Calculated results with some random noise added

When the In_Hf-Ta_Hf pair in monoclinic HfO2 (P21/c) is calculated with approximate HSE06, the binding energy (positive if they attract) (between neutral defects) is 4.81 eV.
We ran approximate HSE06 on a nearest-neighbor pair of a missing aluminum atom and nitrogen at an oxygen site in θ-Al2O3 (C2/m) (remark: N_O–v_Al can rearrange into a lower defect; v_Al(-3) may not be converged) and found that its equilibrium binding energy at mid-gap is -0.55 eV.
When Al on Zr's site next to N on O's site in HfZrO4 (Pc) (an ordered alloy) is calculated with approximate HSE06, the neutral-state association energy is 2.2 eV.
We ran approximate HSE06 on a vacancy left by a missing As atom and the Mg_Ga substitutional defect on neighbouring sites in zinc-blende GaAs (F-43m) (remark: v_As can rearrange into a lower defect) and found that its pair binding energy for a Fermi level at the conduction band's bottom is 0.17 eV.
We ran approximate HSE06 on the nearest-neighbour pair of the Li_i defect and Au at a site normally held by Si in diamond cubic Si and found that its pair binding energy for a Fermi level at the conduction band's bottom is 0.91 eV.
When the first-neighbour pair formed by F occupying one N site and the Ge_Ga substitutional defect in wurtzite GaN (P63mc) is calculated with approximate HSE06, the complex binding energy with E_F at the conduction band's bottom is 0.79 eV.
When the Cl_O-V_Zr complex in monoclinic ZrO2 is calculated with approximate HSE06 (remark: Cl_O–v_Zr can rearrange into a lower defect; v_Zr can rearrange into a lower defect), the complex binding energy for total charge -3 is 3.06 eV.
When interstitial O next to C substituting for Si in 4H-SiC (P63mc) is calculated with approximate HSE06 (remark: C_Si–O_i can rearrange into a lower defect), the binding energy in the neutral charge state is 0.99 eV.